ML estimates (not calculations):

[ML-r2SCAN+rVV10] Fm-3m ScN(100) on Fm-3m CaO(100) (remark: this method failed a lab check): work of separation = 0.7 J/m²